Estimates for ideal, clean interfaces

| compound | theory | remark | work of separation [J/m²] |
|---|---|---|---|
| Pm-3m HoTl (111) on top of Fm-3m K2Se (111) | surrogate r2SCAN+rVV10 | this method failed a lab check: work of separation | 0.88 |
| Fm-3m YP(100) on Pnma YCuS2(100) | surrogate r2SCAN+rVV10 | this method failed a lab check: work of separation | 0.86 |
| Fm-3m Pb (100) on top of Fd-3m Ge (110) | surrogate r2SCAN+rVV10 | this method failed a lab check: work of separation | 1.18 |
| Fm-3m VN (100) on top of P2_13 CoSi (110) | surrogate r2SCAN+rVV10 | - | 1.49 |
| Pnma LaYO3(100) on Fm-3m MgO(100) | surrogate r2SCAN+rVV10 | - | 0.9 |
| Fm-3m DyH2(111) on Pnma IrSi(010) | surrogate r2SCAN+rVV10 | - | 2.71 |
| Fm-3m HfB12 (110) on top of Fm-3m LaMg3 (110) | surrogate r2SCAN+rVV10 | - | 4.01 |
| Im-3m Cs (110) on top of I4_1/amd Mo2N (001) | surrogate r2SCAN+rVV10 | - | 0.77 |
| P4/nmm ThOTe(001) on R-3c LaAlO3(01-12) | surrogate r2SCAN+rVV10 | - | 0.34 |
| I4_1/amd Mo2N (101) on top of P4/nmm ThOTe (001) | surrogate r2SCAN+rVV10 | this method failed a lab check: work of separation | 1.58 |
| Im-3m Nb (110) on top of P-31m CdAs2O6 (10-11) | surrogate r2SCAN+rVV10 | this method failed a lab check: work of separation | 3.8 |
| P-3m1 Co2AlSi2 (11-20) on top of Pnma Co2Si (101) | surrogate r2SCAN+rVV10 | - | 4.71 |
| P4_2/mnm SnO2 (100) on top of P4_2/mnm MgSb2O6 (001) | surrogate r2SCAN+rVV10 | - | 1.34 |
| Pbcn FeAl3Si2 (100) on top of Fm-3m TaC (100) | surrogate r2SCAN+rVV10 | - | 1.77 |
| Nb(110) on Si-ended CoSi(111) (FeSi structure) | surrogate r2SCAN+rVV10 | this method has passed no lab check, and failed one on pairs that react | 4.45 |
| Pnma HfSi (001) on top of Fm-3m VH2 (111) | surrogate r2SCAN+rVV10 | - | 2.27 |